Rough figures, taken from calculations and perturbed at random

approximate hybrid DFT (HSE06) predicts that the V$_\text{La}$–H$_\text{i}$ complex in rhombohedral perovskite LaAlO$_3$ has a binding energy of the complex (V$_\text{La}$′′′ + H$_\text{i}^{•}$ ⇌ (V$_\text{La}$-H$_\text{i}$)′′, energy released on pairing) of 2.09 eV.